Estimates, from a fitted model

For each compound: ML-estimated energy gap [electron-volts]; ML-estimated microhardness [gigapascals]; ML-estimated thermal conductivity [W/(m K)]
BaGd2S4 = 2.85 2.9 1.36
V0.75Hf0.25Fe1.1Sb = 0.30 5.6 5.7
Ba2P2PbO8 = 4.57 3.4 1.50
K3Na0.96Tl0.04Sn3Se8 = 2.19 1.0 0.64
Ca3NbAl3Si2O14 = 4.98 9 1.72
NiSnO3 = 2.75 8 10.3
CsZnVS4 = 1.89 1.8 1.19
Sb0.8Bi0.2SeI = 1.48 0.73 0.65
CsCl3O5 = 3.90 0.9 1.13
BeIn5AgS9 = 2.01 2.7 1.71
CsAlSe2 = 3.70 1.0 1.04
Ba5Ge2O9S3Zn3 = 3.82 4.6 1.54
Sr2Mg3AsCl7 = 3.62 1.9 1.06
Ca3CePC3O13 = 4.42 5.2 2.25
Sr0.98Eu0.02Al4O7 = 6.13 9 4.58
SIP (P21/c) = 2.34 0.74 2.05
CuSnTe2 = 0.58 1.8 1.86
Pt3.4Te0.6SeS3 (P-4m2) = 0.82 3.2 4.38
AlSiAgS4 = 3.63 3.6 0.89
ZnS0.05Se0.95 = 2.66 1.4 8.0
CuInCl4 = 2.97 1.0 0.92
BaAl2GeS6 = 3.53 4.7 1.01
Pt0.97S0.5Se1.5 = 0.85 1.9 6.9
Li9Ta3Sb2Te3Se12 = 1.27 1.8 0.86
OCeS3 = 1.91 3.3 1.58
Nd2MnCoTe6 = 0.16 2.2 0.97
LaH7C6S8 = 3.19 1.6 2.05
KCa2Ta3O10 = 3.91 7.9 2.18
Li1.11Cu0.89ZnSnSe4 = 1.25 2.2 2.18
CsHoZnTe2.25Se0.75 = 1.83 1.6 0.76
Ca2As4(SeO6)3 = 4.69 4.0 2.26
La0.9Sc0.1N0.94 = 1.45 9 2.87